Surrogate-model predictions

We ran surrogate r2SCAN+rVV10 on Cmcm Pd3Te2 (010)/Pm-3m LaZn (110) and found that its work per unit area to separate the interface into two free surfaces is 2.39 J m-2.
We ran surrogate r2SCAN+rVV10 on I4/mmm Pt2Si(101) on Pm-3n W(111) and found that its work per unit area to separate the interface into two free surfaces is 4.99 J m-2.
When P4/mmm CoPt (001)/Pbcm TlF (100) is calculated with surrogate r2SCAN+rVV10 (remark: this method failed a lab check: work of separation), the work per unit area to separate the interface into two free surfaces is 0.98 J m-2.
We ran surrogate r2SCAN+rVV10 on I4/mmm In (110)/Aea2 Si2CN4 (100) (remark: this method failed a lab check: work of separation) and found that its work per unit area to separate the interface into two free surfaces is 0.95 J m-2.
We ran surrogate r2SCAN+rVV10 on Pnma Sr3SiO(010) on Fm-3m KCl(100) and found that its work per unit area to separate the interface into two free surfaces is 0.36 J m-2.
When P-3m1 Sb2Te (0001)/P42/nmc ZrO2 (101) is calculated with surrogate r2SCAN+rVV10 (remark: this method failed a lab check: work of separation), the work per unit area to separate the interface into two free surfaces is 0.35 J m-2.
We ran surrogate r2SCAN+rVV10 on Fm-3m Au (100)/C2/m As2Te3 (100) (remark: this method failed a lab check: work of separation) and found that its work per unit area to separate the interface into two free surfaces is 0.73 J m-2.
We ran surrogate r2SCAN+rVV10 on I4/mmm In (101)/I4/mcm Ta2Si (211) and found that its work per unit area to separate the interface into two free surfaces is 2.43 J m-2.
When I4/mcm Mo5Ge3 (110)/Pm-3m ScAl3 (111) is calculated with surrogate r2SCAN+rVV10, the work per unit area to separate the interface into two free surfaces is 3.08 J m-2.
When I41/amd Sn (101)/Pm-3m TmIn3 (110) is calculated with surrogate r2SCAN+rVV10, the work per unit area to separate the interface into two free surfaces is 1.5 J m-2.
We ran surrogate r2SCAN+rVV10 on Fm-3m Pt (100)/Pnma SrZnO2 (001) (remark: this method failed a lab check: work of separation) and found that its work per unit area to separate the interface into two free surfaces is 1.89 J m-2.
We ran surrogate r2SCAN+rVV10 on P-3m1 PdTe2(0001) on Pm-3m RuAl(110) and found that its work per unit area to separate the interface into two free surfaces is 2.05 J m-2.